Values estimated by a neural network

1. Ta4InGaC2 in P-6m2, no. 187: ML-r2SCAN ε2^inter(0.5 eV) 34.1
2. Ba5Cu4 in I4/mmm, no. 139: ML-r2SCAN ε2^inter(0.5 eV) 53
3. CaNiAs in I4_1md, no. 109: ML-r2SCAN ε2^inter(0.5 eV) 24.6
4. Y2Ni15Cu2 in R-3m, no. 166: ML-r2SCAN ε2^inter(0.5 eV) 107